Predictions of a model fitted to DFT for possibly hypothetical materials (not first-principles results).

Within ML-r²SCAN, YNi2PtGa4 [R-3m] is found to have a heat of formation of -0.6 eV atom⁻¹.
monoclinic Nd$_{2}$WO$_{5}$(O$_{2}$) [No. 14] was studied in ML-r2SCAN+rVV10, where its heat of formation equals -2.9 eV atom⁻¹.